Estimates for ideal, clean interfaces

crystal	functional	work of separation [J/m^2]
cubic LiCl(100) covered by orthorhombic CuSbS2(100)	ML-r2SCAN+rVV10	0.27
Fm-3m VN(100) on Pm-3m SrMg(100)	ML-r2SCAN+rVV10	1.53